Surrogate-model predictions for possibly hypothetical materials.

At the ML-r²SCAN+rVV10 level, amorphous (HfO₂)₀.₆₅₈(Ta₂O₅)₀.₂₁₅(La₂O₃)₀.₁₂₈ (remark: a learned potential made the glass) shows a mean coordination of the cations of 6.42.
According to ML-r²SCAN+rVV10, amorphous (WO₃)₀.₄₅₃(ZnO)₀.₃₈₄(B₂O₃)₀.₁₆₃ (remark: a learned potential made the glass) has a mean coordination of the cations of 4.36.
At the ML-r²SCAN+rVV10 level, amorphous Si89B11 oxynitride with 5% N (remark: a learned potential made the glass) shows a mean coordination of the cations of 3.88.
At the ML-r²SCAN+rVV10 level, amorphous indium bismuth silicon oxide (Bi/(In+Bi+Si) = 0.16, Si/(In+Bi+Si) = 0.13) (remark: a learned potential made the glass) shows a mean coordination of the cations of 5.30.
At the ML-r²SCAN+rVV10 level, amorphous (La₂O₃)₀.₃₂₈(TiO₂)₀.₅₄(Ta₂O₅)₀.₁₃₁ (remark: a learned potential made the glass) shows a mean coordination of the cations of 6.46.
According to ML-r²SCAN+rVV10, amorphous Fe97Ta3 oxide (remark: a learned potential made the glass) has a mean coordination of the cations of 5.01.
According to ML-r²SCAN+rVV10, amorphous (SiO₂)₀.₄₄₈(SrO)₀.₄₀₂(Y₂O₃)₀.₁₄₉ (remark: a learned potential made the glass) has a mean coordination of the cations of 5.63.
According to ML-r²SCAN+rVV10, amorphous (HfO₂)₀.₇₆₅(Sc₂O₃)₀.₀₈₆(Al₂O₃)₀.₀₈(La₂O₃)₀.₀₆₈ (remark: a learned potential made the glass) has a mean coordination of the cations of 6.18.
At the ML-r²SCAN+rVV10 level, amorphous Zr42La40Hf18 oxide (remark: a learned potential made the glass) shows a mean coordination of the cations of 6.61.
At the ML-r²SCAN+rVV10 level, amorphous (SiO₂)₀.₆₉₆(Nb₂O₅)₀.₁₀₅(MgO)₀.₁₉₉ (remark: a learned potential made the glass) shows a mean coordination of the cations of 4.36.
According to ML-r²SCAN+rVV10, amorphous Ta45Hf33B22 oxynitride with 42% N (remark: a learned potential made the glass) has a mean coordination of the cations of 5.18.
According to ML-r²SCAN+rVV10, amorphous (Bi₂O₃)₀.₃₇₈(TiO₂)₀.₅₁₉(Nb₂O₅)₀.₁₀₄ (remark: a learned potential made the glass) has a mean coordination of the cations of 5.64.
According to ML-r²SCAN+rVV10, amorphous (B₂O₃)₀.₃₉₁(SiO₂)₀.₃₇₇(GeO₂)₀.₁₇₄(P₂O₅)₀.₀₅₈ (remark: a learned potential made the glass) has a mean coordination of the cations of 3.49.
At the ML-r²SCAN+rVV10 level, amorphous (Ta₂O₅)₀.₈₈(Nb₂O₅)₀.₁₂ (remark: a learned potential made the glass) shows a mean coordination of the cations of 5.62.
According to ML-r²SCAN+rVV10, amorphous (Ta₂O₅)₀.₃₉₇(HfO₂)₀.₅₂₉(Nb₂O₅)₀.₀₇₄ (remark: a learned potential made the glass) has a mean coordination of the cations of 5.93.
According to ML-r²SCAN+rVV10, amorphous (SiO₂)₀.₆₂₅(La₂O₃)₀.₁₃₆(PbO)₀.₂₃₉ (remark: a learned potential made the glass) has a mean coordination of the cations of 4.96.
At the ML-r²SCAN+rVV10 level, amorphous (TeO₂)₀.₃₇(ZrO₂)₀.₂₆(PbO)₀.₂(SrO)₀.₁₇ (remark: a learned potential made the glass) shows a mean coordination of the cations of 5.17.
According to ML-r²SCAN+rVV10, amorphous Sn66Al19In15 oxide (remark: a learned potential made the glass) has a mean coordination of the cations of 5.67.
At the ML-r²SCAN+rVV10 level, amorphous Ta52Zn31Sb17 oxide (remark: a learned potential made the glass) shows a mean coordination of the cations of 5.26.
According to ML-r²SCAN+rVV10, amorphous Hf72Ti18Sr10 oxide (remark: a learned potential made the glass) has a mean coordination of the cations of 6.35.
According to ML-r²SCAN+rVV10, amorphous Hf35Y30Zr22Al13 oxide (remark: a learned potential made the glass) has a mean coordination of the cations of 6.23.
At the ML-r²SCAN+rVV10 level, amorphous Si₀.₈₈La₀.₁₂O₀.₇₇₆N₀.₇₇₆ (remark: a learned potential made the glass) shows a mean coordination of the cations of 4.34.
According to ML-r²SCAN+rVV10, amorphous indium tungsten zinc tin oxide (W/(In+W+Zn+Sn) = 0.3, Zn/(In+W+Zn+Sn) = 0.27, Sn/(In+W+Zn+Sn) = 0.06) (remark: a learned potential made the glass) has a mean coordination of the cations of 5.22.
At the ML-r²SCAN+rVV10 level, amorphous (Al₂O₃)₀.₄₃₉(ZrO₂)₀.₃₄₅(HfO₂)₀.₂₁₆ (remark: a learned potential made the glass) shows a mean coordination of the cations of 5.35.
According to ML-r²SCAN+rVV10, amorphous (HfO₂)₀.₆₉₃(Nb₂O₅)₀.₂₀₉(Al₂O₃)₀.₀₉₈ (remark: a learned potential made the glass) has a mean coordination of the cations of 5.97.
According to ML-r²SCAN+rVV10, amorphous In43Sn29Ga20Zn8 oxide (remark: a learned potential made the glass) has a mean coordination of the cations of 5.43.
According to ML-r²SCAN+rVV10, amorphous (Al₂O₃)₀.₅₈₇(SiO₂)₀.₂₇(SrO)₀.₁₄₃ (remark: a learned potential made the glass) has a mean coordination of the cations of 4.64.
According to ML-r²SCAN+rVV10, amorphous Si71K29 oxynitride with 28% N (remark: a learned potential made the glass) has a mean coordination of the cations of 4.76.
At the ML-r²SCAN+rVV10 level, amorphous Si96Mg4 oxynitride with 5% N (remark: a learned potential made the glass) shows a mean coordination of the cations of 4.00.
At the ML-r²SCAN+rVV10 level, amorphous (HfO₂)₀.₇₁(B₂O₃)₀.₂₉ (remark: a learned potential made the glass) shows a mean coordination of the cations of 5.07.
According to ML-r²SCAN+rVV10, amorphous (Sc₂O₃)₀.₇₅₄(TiO₂)₀.₂₄₆ (remark: a learned potential made the glass) has a mean coordination of the cations of 5.92.
According to ML-r²SCAN+rVV10, amorphous Si65Al25P10 oxide (remark: a learned potential made the glass) has a mean coordination of the cations of 4.03.